Surrogate-model predictions for materials that may not exist.

[ML-r²SCAN+rVV10 with HSE06 band edges] Mg(0001) (P6_3/mmc)/CdF2(110) (Fm-3m) interface, lattice match 2 (remark: this method failed a lab check): n-type Schottky barrier = -0.07 eV
[ML-hybrid DFT (HSE06)] Al4(Sb2Se6)3 (C2): optical dielectric constant = 8.8
[ML-DFT (r2SCAN)] NpO(SO4) (C2/c), Np–S antisite pair, charge: 0: site-exchange energy for two neighboring atoms = 4.86 eV
[ML-r²SCAN+rVV10] amorphous W22.3Ta6.3O48.5N22.8 (remark: a learned potential made the glass): Young's modulus E = 86 GPa
[ML-DFT (r2SCAN)] HfMo4Ir5 (P4/mmm): G-modulus = 164 GPa
[ML-DFT (r2SCAN)] amorphous Mo-Si-W-Ni (30 at.% Si, 20 at.% W and 12 at.% Ni, balance Mo) (remark: a learned potential made the glass): density = 10.29 g cm⁻³
[ML-r²SCAN+rVV10] amorphous gallium zirconium oxide (Ga0.5Zr0.5O1.75) (remark: a learned potential made the glass): Young's modulus E = 126 GPa
[ML-r²SCAN+rVV10] NaLiSn2N2 (Pmn2_1), (230)-oriented surface: ionization potential = 3.67 eV